None of the values below was calculated or measured; each is a machine-learned estimate of what the named method would yield. Some random noise has been added.

[surrogate HSE06] The pair binding energy (energy of the isolated neutral defects minus that of the neutral pair) for an extra Mn atom between lattice sites directly beside an interstitial Fe atom in tetragonal SrTiO3 is 1.8 eV.
The value we adopt for the surrogate HSE06 binding energy (cost of moving the two defects far apart, all species neutral) of the 1NN complex of an extra O atom between lattice sites with a single Pt interstitial in litharge-type SnO is 0.3 eV.
We consider the Si-on-O substitution adjacent to the Ca-on-Zr substitution in Hf0.5Zr0.5O2 in hafnia's polar orthorhombic form, with Hf and Zr in alternate (001) planes, for which the surrogate HSE06 defect binding energy (pair and separate parts all uncharged, positive means bound) is 2.9 eV.
For the 1NN complex of Bi on the As sublattice with interstitial O in GaAs, the pair binding energy (neutral charge states, negative if unbound) at the surrogate HSE06 level of theory is about 0.0 eV.
Turning to the 1NN complex of an extra Ni atom between lattice sites with substitutional Cd on the Mg site in MgO (remark: all defects neutral), the surrogate HSE06 defect-defect binding energy amounts to 1.1 eV.
At the surrogate HSE06 level, the defect-defect binding energy for a single Nb atom replacing Ca next to an extra Pd atom between lattice sites in fluorite CaF2 (remark: all defects neutral) is about 1.7 eV.
Turning to one In atom in place of a host Al atom with the Ag-on-Al substitution as its nearest neighbour in Al2O3 (R-3c), the surrogate HSE06 complex binding energy (sum of the two neutral formation energies minus that of the neutral pair) amounts to about 0.43 eV.
The pair binding energy that surrogate HSE06 assigns to one Fe atom in an interstitial position as a nearest neighbour of a single Sr atom replacing C in diamond (remark: all defects neutral) is about 7.5 eV.
For a system consisting of an interstitial Na atom next to one Sr atom in place of a host Ga atom in zinc-blende GaSb (remark: all defects neutral), the surrogate HSE06 pair binding energy is about 1.55 eV.
If surrogate HSE06 is used for a defect pair in GaAs (F-43m) with Ta at an interstitial site next to one Zr atom in an interstitial position, the resulting binding energy (separated minus paired, all defects neutral) is 1.29 eV.
If surrogate HSE06 is used for the nearest-neighbour configuration of the Li adatom and vanadium at a site normally held by W in monolayer WSe2, the resulting neutral-pair binding energy is 2.28 eV.
The neutral complex binding energy that surrogate HSE06 assigns to one Au atom in place of a host Hf atom and a single Cl interstitial on neighbouring sites in HfSiO4 is 2.48 eV.
Applied to La substituting for Sn directly beside the F_i defect in litharge-type SnO, surrogate HSE06 gives the binding energy (neutral pair relative to its separate neutral parts, positive if bound) as 1.9 eV.
With exchange and correlation described by surrogate HSE06, the binding energy for the F adatom and one Cr atom in place of a host W atom in adjacent positions in the monolayer WS2 lattice (remark: all defects neutral) is 1.4 eV.
What does surrogate HSE06 give for the binding energy (separated minus paired, all defects neutral) of a single Ni interstitial and Sr occupying one Zn site in adjacent positions in the ZnSe (F-43m) lattice? about 0.5 eV.
